Formula, Functional, Remark, Result
"junction between β-(In0.25Ga0.75)2O3 and β-Al1.5In0.25Ga0.25O3, coherently strained to (−201)-oriented β-Ga2O3", an ML model of a dielectric-dependent hybrid + spin-orbit coupling, this method failed a lab check, valence band offset Ev(β-In0.5Ga1.5O3) − Ev(β-Al1.5In0.25Ga0.25O3) 0.5 eV
"junction between SrHfO3 and CaSnO3, coherently strained to (001)-oriented Ba0.5Ca0.5TiO3", an ML model of a dielectric-dependent hybrid + spin-orbit coupling, this method failed a lab check, valence band offset Ev(SrHfO3) − Ev(CaSnO3) 0.4 eV
"junction between PbSnO3 and NaTaO3, coherently strained to (001)-oriented PrScO3", an ML model of a dielectric-dependent hybrid + spin-orbit coupling, this method failed a lab check, valence band offset Ev(PbSnO3) − Ev(NaTaO3) 0.6 eV
"junction between PbTiO3 and LaScO3, coherently strained to (001)-oriented KTaO3", an ML model of a dielectric-dependent hybrid + spin-orbit coupling, this method failed a lab check, valence band offset Ev(PbTiO3) − Ev(LaScO3) 1.0 eV
"junction between CaHf0.75Sn0.25O3 and Sr0.5Ca0.5Zr0.75Ti0.25O3, coherently strained to (001)-oriented NdLuO3", an ML model of a dielectric-dependent hybrid + spin-orbit coupling, this method failed a lab check, valence band offset Ev(CaHf0.75Sn0.25O3) − Ev(Sr0.5Ca0.5Zr0.75Ti0.25O3) -0.2 eV
NaSbO3/SrSnO3 on SrZr0.25Hf0.75O3(001), an ML model of a dielectric-dependent hybrid + spin-orbit coupling, this method failed a lab check, valence band offset Ev(NaSbO3) − Ev(SrSnO3) 0.2 eV
Sr0.5Pb0.5Zr0.25Hf0.75O3/SrZr0.25Sn0.75O3 on La0.5Bi0.5ScO3(001), an ML model of a dielectric-dependent hybrid + spin-orbit coupling, this method failed a lab check, valence band offset Ev(Sr0.5Pb0.5Zr0.25Hf0.75O3) − Ev(SrZr0.25Sn0.75O3) 1.4 eV
"junction between K0.5Ag0.5NbO3 and AgNbO3, coherently strained to (001)-oriented Sr0.5Pb0.5HfO3", an ML model of a dielectric-dependent hybrid + spin-orbit coupling, this method failed a lab check, valence band offset Ev(K0.5Ag0.5NbO3) − Ev(AgNbO3) -0.3 eV
"junction between β-(Al0.625Ga0.375)2O3 and β-(Al0.375Ga0.625)2O3, coherently strained to (001)-oriented β-Ga2O3", an ML model of a dielectric-dependent hybrid + spin-orbit coupling, this method failed a lab check, valence band offset Ev(β-Al1.25Ga0.75O3) − Ev(β-Al0.75Ga1.25O3) -0.1 eV
"junction between β-(Al0.375Ga0.625)2O3 and β-(Al0.625Ga0.375)2O3, coherently strained to (−201)-oriented β-Ga2O3", an ML model of a dielectric-dependent hybrid + spin-orbit coupling, this method failed a lab check, valence band offset Ev(β-Al0.75Ga1.25O3) − Ev(β-Al1.25Ga0.75O3) 0.2 eV
"junction between PbTiO3 and SrTi0.75Ge0.25O3, coherently strained to (001)-oriented La0.5Y0.5Ga0.25Sc0.75O3", an ML model of a dielectric-dependent hybrid + spin-orbit coupling, this method failed a lab check, valence band offset Ev(PbTiO3) − Ev(SrTi0.75Ge0.25O3) 0.9 eV
"junction between LaScO3 and LaAl0.25Sc0.75O3, coherently strained to (001)-oriented SrTiO3", an ML model of a dielectric-dependent hybrid + spin-orbit coupling, this method failed a lab check, valence band offset Ev(LaScO3) − Ev(LaAl0.25Sc0.75O3) 0.0 eV
"junction between CaSnO3 and LaAlO3, coherently strained to (001)-oriented SrTiO3", an ML model of a dielectric-dependent hybrid + spin-orbit coupling, this method failed a lab check, valence band offset Ev(CaSnO3) − Ev(LaAlO3) -0.8 eV
"junction between BaHf0.75Ge0.25O3 and PbHfO3, coherently strained to (001)-oriented SrTiO3", an ML model of a dielectric-dependent hybrid + spin-orbit coupling, this method failed a lab check, valence band offset Ev(BaHf0.75Ge0.25O3) − Ev(PbHfO3) -1.1 eV
"junction between K0.5Na0.5Ta0.5Nb0.5O3 and SrTiO3, coherently strained to (001)-oriented Sr0.5Pb0.5TiO3", an ML model of a dielectric-dependent hybrid + spin-orbit coupling, this method failed a lab check, valence band offset Ev(K0.5Na0.5Ta0.5Nb0.5O3) − Ev(SrTiO3) -0.4 eV
"junction between Sr0.5Pb0.5TiO3 and PbTiO3, coherently strained to (001)-oriented SrSnO3", an ML model of a dielectric-dependent hybrid + spin-orbit coupling, this method failed a lab check, valence band offset Ev(Sr0.5Pb0.5TiO3) − Ev(PbTiO3) -0.1 eV
"junction between YScO3 and KSbO3, coherently strained to (001)-oriented NaTa0.75Nb0.25O3", an ML model of a dielectric-dependent hybrid + spin-orbit coupling, this method failed a lab check, valence band offset Ev(YScO3) − Ev(KSbO3) 0.5 eV
β-Al1.5In0.5O3/β-Lu0.25Ga1.75O3 on β-Al0.25In0.25Ga1.5O3(−201), an ML model of a dielectric-dependent hybrid + spin-orbit coupling, this method failed a lab check, valence band offset Ev(β-Al1.5In0.5O3) − Ev(β-Lu0.25Ga1.75O3) -0.2 eV
BiGaO3/LaGa0.5Sc0.5O3 on KNbO3(001), an ML model of a dielectric-dependent hybrid + spin-orbit coupling, this method failed a lab check, valence band offset Ev(BiGaO3) − Ev(LaGa0.5Sc0.5O3) 0.9 eV
"junction between PbSnO3 and K0.5Na0.5NbO3, coherently strained to (001)-oriented KSbO3", an ML model of a dielectric-dependent hybrid + spin-orbit coupling, this method failed a lab check, valence band offset Ev(PbSnO3) − Ev(K0.5Na0.5NbO3) 0.5 eV
"junction between K0.5Na0.5TaO3 and KTaO3, coherently strained to (001)-oriented K0.5Ag0.5Ta0.25Nb0.75O3", an ML model of a dielectric-dependent hybrid + spin-orbit coupling, this method failed a lab check, valence band offset Ev(K0.5Na0.5TaO3) − Ev(KTaO3) 0.0 eV
"junction between Ca0.5Pb0.5ZrO3 and Ba0.5Pb0.5HfO3, coherently strained to (001)-oriented LaSc0.75In0.25O3", an ML model of a dielectric-dependent hybrid + spin-orbit coupling, this method failed a lab check, valence band offset Ev(Ca0.5Pb0.5ZrO3) − Ev(Ba0.5Pb0.5HfO3) 0.6 eV
NaSbO3/LaGa0.25Sc0.75O3 on SrTiO3(001), an ML model of a dielectric-dependent hybrid + spin-orbit coupling, this method failed a lab check, valence band offset Ev(NaSbO3) − Ev(LaGa0.25Sc0.75O3) -0.9 eV
"junction between SrTiO3 and Ba0.5Ca0.5Sn0.75Ti0.25O3, coherently strained to (001)-oriented SrSnO3", an ML model of a dielectric-dependent hybrid + spin-orbit coupling, this method failed a lab check, valence band offset Ev(SrTiO3) − Ev(Ba0.5Ca0.5Sn0.75Ti0.25O3) 0.8 eV
"junction between β-Al0.5In0.5GaO3 and β-Al0.5In0.25Ga1.25O3, coherently strained to (−201)-oriented β-Al1.25In0.25Ga0.5O3", an ML model of a dielectric-dependent hybrid + spin-orbit coupling, this method failed a lab check, valence band offset Ev(β-Al0.5In0.5GaO3) − Ev(β-Al0.5In0.25Ga1.25O3) 0.3 eV
"junction between PbSnO3 and LaSc0.75In0.25O3, coherently strained to (001)-oriented Ba0.5Sr0.5Zr0.75Sn0.25O3", an ML model of a dielectric-dependent hybrid + spin-orbit coupling, this method failed a lab check, valence band offset Ev(PbSnO3) − Ev(LaSc0.75In0.25O3) 0.5 eV
"junction between PbHf0.25Ti0.75O3 and PbHf0.75Ti0.25O3, coherently strained to (001)-oriented Y0.5Bi0.5Sc0.5Lu0.5O3", an ML model of a dielectric-dependent hybrid + spin-orbit coupling, this method failed a lab check, valence band offset Ev(PbHf0.25Ti0.75O3) − Ev(PbHf0.75Ti0.25O3) 0.1 eV
"junction between β-AlGaO3 and β-Al0.5In0.5GaO3, coherently strained to (010)-oriented β-Al0.75Ga1.25O3", an ML model of a dielectric-dependent hybrid + spin-orbit coupling, this method failed a lab check, valence band offset Ev(β-AlGaO3) − Ev(β-Al0.5In0.5GaO3) -0.3 eV
"junction between PbZrO3 and LaScO3, coherently strained to (001)-oriented PbZr0.5Ti0.5O3", an ML model of a dielectric-dependent hybrid + spin-orbit coupling, this method failed a lab check, valence band offset Ev(PbZrO3) − Ev(LaScO3) 0.8 eV
"junction between KNbO3 and Sr0.5Pb0.5TiO3, coherently strained to (001)-oriented La0.5Y0.5ScO3", an ML model of a dielectric-dependent hybrid + spin-orbit coupling, this method failed a lab check, valence band offset Ev(KNbO3) − Ev(Sr0.5Pb0.5TiO3) -0.8 eV
SrSn0.75Ti0.25O3/AgNbO3 on Ba0.5Ca0.5HfO3(001), an ML model of a dielectric-dependent hybrid + spin-orbit coupling, this method failed a lab check, valence band offset Ev(SrSn0.75Ti0.25O3) − Ev(AgNbO3) -1.1 eV
"junction between SrSn0.25Ti0.75O3 and PbTiO3, coherently strained to (001)-oriented CaZr0.5Ge0.5O3", an ML model of a dielectric-dependent hybrid + spin-orbit coupling, this method failed a lab check, valence band offset Ev(SrSn0.25Ti0.75O3) − Ev(PbTiO3) -1.4 eV